All results below come from a machine-learned surrogate that estimates what the named method would give; none is a calculation or measurement. Some random noise has been added.

The ML-predicted DFT-r2SCAN value of the relaxed film-substrate work of separation for Li₃PO₄ (110) covered first with a sheet density of 3.9e14 boron atoms per cm² and then with CuAu (101) (remark: not checked against measurements) is about 0.6 J/m2.
In ML-predicted DFT-HSE06, the pair binding strength (energy by which the neutral pair lies below its separate neutral constituents) associated with the nearest-neighbour pair of palladium substituting for W and a vacancy left by a missing W atom in ML WS₂ is 0.7 eV.
As for the O vacancy next to Zr in an interstitial position (V_O–Zrᵢ) in cubic yttrium oxide (Ia3̄), the binding energy (positive if they attract) (between neutral defects) with ML-predicted DFT-HSE06 comes out at 1.3 eV.
This section concerns a substitutional nitrogen atom at the Si (111) face beneath a layer of Sn (remark: an idealized interface), whose interface segregation energy (referenced to the dopant inside the semiconductor, negative if the best interface site attracts it) in ML-predicted DFT-r2SCAN is -1.5 eV.
The ML-predicted DFT-HSE06 prediction for the binding energy (positive if they attract) (between neutral defects) of C on the S site neighboring vanadium on the W site in 2H-WS<sub>2</sub> is about 0.2 eV.
Checked the ML-predicted DFT-r2SCAN relaxed separation work for baddeleyite-type HfO₂ (1̄11) covered first with hydrogen at a coverage of 1/3 ML and then with Ni (001) (remark: not checked against measurements) and got 1.0 J/m2.
Estimated segregation energy per atom (most stable interface position minus a position inside the semiconductor) for an interstitial tantalum atom at the junction of ScPd₂Ga and Si (100) (remark: an idealized interface) (ML-predicted DFT-r2SCAN): -1.3 eV.
What does ML-predicted DFT-r2SCAN give for the segregation energy (negative when the best interface site is more stable than a site inside the semiconductor) of an interstitial zinc atom at the La/Si (111) interface (remark: an idealized interface)? about -2.72 eV.
Going by ML-predicted DFT-HSE06, the pair binding energy for neutral pair from neutral constituents (energy released on pairing) for the F interstitial paired with the Zr interstitial in germanium should be 1.6 eV.
According to ML-predicted DFT-HSE06, the binding energy (> 0 is attractive) for neutral pair from neutral constituents for an indium–zirconium defect pair (In_Ge–Zrᵢ) in zinc-blende Si₀.₅Ge₀.₅ (chemically ordered alloy) equals about 1.5 eV.
Modelling Ta (110) on Nb₂O₅ (111) with 5.0e14 sulfur atoms per square centimetre trapped beneath the film (remark: this method failed a lab check: a work of adhesion's change between two substrates) with ML-predicted r2SCAN+rVV10, one finds that the interfacial work of separation is 0.32 J/m2.
